* ordered SiSe0.5S1.5 in No. 8, F replacing S: ML-HSE (remark: further charges may be stable) transition level above valence band (0/-1) 2.40 eV
* Be2Si2AsP3 in No. 5, Cr replacing Si: ML-r²SCAN with HSE06 band edges (remark: further charges may be stable) transition level above valence band (0/-1) 1.16 eV
* ZnAlAsS in No. 160, Ga replacing S: ML-HSE (remark: further charges may be stable) transition level above valence band (0/-1) 0.74 eV
* CuGeSiP3 in No. 8, Cu vacancy: ML-HSE (remark: further charges may be stable) transition level above valence band (0/-1) 0.02 eV
* TbCuO2 in No. 166, Ta replacing Cu: ML-HSE (remark: further charges may be stable; 4f levels left out) transition level above valence band (0/-1) 3.04 eV
* ScCuOSe in No. 129, Cu vacancy: ML-DD-RSH-CAM (remark: further charges may be stable) transition level above valence band (0/-1) 0.00 eV
* Bi(HTeO3)(TeO3) in No. 9, Zn replacing Bi: ML-r²SCAN+rVV10 with HSE06 band edges (remark: further charges may be stable) transition level above valence band (0/-1) 0.87 eV
* Ta4Ir5As5 in No. 82, Ir vacancy: ML-r²SCAN with HSE06 band edges (remark: further charges may be stable) transition level above valence band (0/-1) 1.22 eV
* Cd3SiSe2S2 in Cmm2, Si vacancy: ML-HSE (remark: further charges may be stable) transition level above valence band (0/-1) 1.05 eV
* ZnBeSe2 in No. 122, Li replacing Zn: ML-r²SCAN with HSE06 band edges (remark: further charges may be stable) transition level above valence band (0/-1) 0.21 eV
* RhAs2 in P21/c, N on As's site: ML-HSE (remark: further charges may be stable) transition level above valence band (0/-1) 0.51 eV
* Ba3HfF10 in No. 63, K replacing Ba: ML-r²SCAN with HSE06 band edges (remark: further charges may be stable) transition level above valence band (0/-1) 2.40 eV
* MgGa3Te4 in No. 164, Mn replacing Ga: ML-r²SCAN with HSE06 band edges (remark: further charges may be stable) transition level above valence band (0/-1) 0.20 eV
* BaS2 in No. 15, N replacing S: ML-DD-RSH-CAM (remark: further charges may be stable) transition level above valence band (0/-1) 2.60 eV
* Bi3S5 in No. 12, N replacing S: ML-DD-RSH-CAM (remark: further charges may be stable) transition level above valence band (0/-1) 0.33 eV
* HgZn5Se3S3 in No. 25, Se vacancy: ML-DD-RSH-CAM (remark: further charges may be stable) transition level above valence band (0/-1) 2.36 eV